Surrogate-model predictions

I on As's site next to interstitial Na in CuAu-I ordered InGaAs2 (P-4m2) (an ordered alloy) was studied in ML-HSE06, where its binding energy (positive if they attract) (I_As(+2) + Na_i(+1) → I_As–Na_i(+3)) equals -0.66 eV.

Within ML-estimated HSE06, a selenium–boron defect pair (Se_N–B_N) in h-BN is found to have a binding energy (positive if they attract) (between neutral defects) of 3.01 eV.

Na on Zn's site next to Se on O's site in wurtzite ZnO (P63mc) was studied in surrogate HSE06, where its binding energy (positive if they attract) (Na_Zn(-1) + Se_O(+2) → Na_Zn–Se_O(+1)) equals 1.55 eV.

Within ML-estimated HSE06, Sr on Zr's site next to interstitial Be in monoclinic ZrO2 (P21/c) is found to have a binding energy (positive if they attract) (Sr_Zr(-2) + Be_i(0) → Sr_Zr–Be_i(-2)) of 0.36 eV.

Within estimated HSE06, an yttrium–indium defect pair (Y_Hf–In_Hf) in ferroelectric orthorhombic HfO2 is found to have a binding energy (positive if they attract) (In_Hf(+1) + Y_Hf(0) → In_Hf–Y_Hf(+1)) of 0.76 eV.

Within surrogate HSE06, an oxygen–oxygen defect pair (O_i–O_i) in Ge is found to have a binding energy (positive if they attract) (O_i(0) + O_i(0) → O_i–O_i(0)) of 0.6 eV.

A tin–silicon defect pair (Sn_C–Si_C) in 4H-SiC was studied in estimated HSE06, where its binding energy (positive if they attract) (Si_C(+1) + Sn_C(+1) → Si_C–Sn_C(+2)) equals 0.88 eV.

A chlorine–zinc defect pair (Cl_i–Zn_Ge) in rutile GeO2 was studied in ML-HSE06, where its binding energy (positive if they attract) (Zn_Ge(-1) + Cl_i(+1) → Zn_Ge–Cl_i(0)) equals 1.74 eV.

Within ML-estimated HSE06, a niobium–cadmium defect pair (Nb_Si–Cd_Si) in quartz (SiO2) (P3_221) is found to have a binding energy (positive if they attract) (Cd_Si(0) + Nb_Si(+1) → Cd_Si–Nb_Si(+1)) of 0.99 eV.

Within ML-predicted HSE06, a sodium–iron defect pair (Na_i–Fe_i) in 2H-WSe2 (P6_3/mmc) is found to have a binding energy (positive if they attract) (Fe_i(+2) + Na_i(+1) → Fe_i–Na_i(+3)) of -0.62 eV.

A phosphorus–beryllium defect pair (P_W–Be_W) in tungstenite (WS2) (P6_3/mmc) was studied in ML-estimated HSE06, where its binding energy (positive if they attract) (Be_W(-1) + P_W(-1) → Be_W–P_W(-2)) equals -0.01 eV.

A hydrogen–rhenium defect pair (H_i–Re_Al) in α-Al2O3 was studied in surrogate HSE06, where its binding energy (positive if they attract) (between neutral defects) equals 2.08 eV.

Within ML-HSE06, C on In's site next to Sr on In's site in zinc-blende InP (F-43m) is found to have a binding energy (positive if they attract) (Fermi level at mid-gap) of 0.87 eV.

A tantalum–silicon defect pair (Ta_In–Si_Ga) in InGaZnO4 (indium gallium zinc oxide) (P2/m) (chemically ordered alloy) was studied in ML-estimated HSE06, where its binding energy (positive if they attract) (Si_Ga(+1) + Ta_In(+2) → Si_Ga–Ta_In(+3)) equals -0.41 eV.

A magnesium–carbon defect pair (Mg_Al–C_Al) in AlN (aluminum nitride) was studied in ML-predicted HSE06, where its binding energy (positive if they attract) (Fermi level at the valence band's top) equals 0.79 eV.

A tin–cadmium defect pair (Sn_Ga–Cd_Ga) in GaAs (gallium arsenide) was studied in ML-estimated HSE06, where its binding energy (positive if they attract) (Fermi level at the valence band's top) equals 0.27 eV.

The vanadium interstitial next to substitutional phosphorus in Si was studied in surrogate HSE06, where its binding energy (positive if they attract) (between neutral defects) equals 0.51 eV.

Mg on Si's site next to interstitial Cr in Si2N2O (Cmc21) was studied in ML-estimated HSE06, where its binding energy (positive if they attract) (Mg_Si(0) + Cr_i(+2) → Mg_Si–Cr_i(+2)) equals 1.8 eV.

Within ML-predicted HSE06, a tellurium–nitrogen defect pair (Te_C–N_C) in diamond (C) is found to have a binding energy (positive if they attract) (N_C(0) + Te_C(0) → N_C–Te_C(0)) of 2.58 eV.

A tantalum–chlorine defect pair (Ta_Y–Cl_O) in cubic Y2O3 (Ia-3) was studied in ML-predicted HSE06, where its binding energy (positive if they attract) (Fermi level at the conduction band's bottom) equals 0.95 eV.

A tin–sulfur defect pair (Sn_Si–S_O) in zircon-type ZrSiO4 was studied in ML-predicted HSE06, where its binding energy (positive if they attract) (between neutral defects) equals 0.41 eV.

S on O's site next to Se on O's site in bixbyite In2O3 (Ia-3) was studied in ML-estimated HSE06, where its binding energy (positive if they attract) (S_O(+2) + Se_O(0) → S_O–Se_O(+2)) equals 0.68 eV.

A copper–silver defect pair (Cu_Sn–Ag_Sn) in cassiterite (SnO2) was studied in surrogate HSE06, where its binding energy (positive if they attract) (Ag_Sn(-2) + Cu_Sn(-2) → Ag_Sn–Cu_Sn(-4)) equals -0.5 eV.

A vacancy–gallium defect pair (V_O–Ga_Ce) in ceria (CeO2) was studied in surrogate HSE06, where its binding energy (positive if they attract) (Ga_Ce(-1) + v_O(0) → Ga_Ce–v_O(-1)) equals 0.97 eV.

Within ML-estimated HSE06, an yttrium–yttrium defect pair (Y_Mo–Y_Mo) in 2H-MoS2 is found to have a binding energy (positive if they attract) (Y_Mo(-2) + Y_Mo(-1) → Y_Mo–Y_Mo(-3)) of -0.55 eV.

Within ML-estimated HSE06, Ge on Al's site next to In on Al's site in rhombohedral LaAlO3 (R-3c) is found to have a binding energy (positive if they attract) (Fermi level at mid-gap) of 0.04 eV.

A lanthanum–indium defect pair (La_Be–In_Be) in wurtzite BeO (P6_3mc) was studied in ML-HSE06, where its binding energy (positive if they attract) (In_Be(-1) + La_Be(-1) → In_Be–La_Be(-2)) equals 1.05 eV.

Within ML-estimated HSE06, a vacancy–tantalum defect pair (V_N–Ta_Si) in β-Si3N4 (P6_3/m) is found to have a binding energy (positive if they attract) (Ta_Si(+1) + v_N(-1) → Ta_Si–v_N(0)) of 3.13 eV.

Within ML-predicted HSE06, a molybdenum–lithium defect pair (Mo_Ga–Li_Ga) in β-Ga2O3 (C2/m) is found to have a binding energy (positive if they attract) (Li_Ga(-1) + Mo_Ga(+3) → Li_Ga–Mo_Ga(+2)) of 1.66 eV.

Within ML-predicted HSE06, a hydrogen–iron defect pair (H_i–Fe_i) in GaP (gallium phosphide) is found to have a binding energy (positive if they attract) (Fe_i(+1) + H_i(+1) → Fe_i–H_i(+2)) of -0.26 eV.

Within ML-predicted HSE06, a tellurium–indium defect pair (Te_As–In_Al) in AlAs (aluminum arsenide) is found to have a binding energy (positive if they attract) (In_Al(0) + Te_As(+1) → In_Al–Te_As(+1)) of 0.04 eV.

A silicon–arsenic defect pair (Si_N–As_N) in GaN (gallium nitride) was studied in ML-predicted HSE06, where its binding energy (positive if they attract) (Fermi level at the valence band's top) equals 0.85 eV.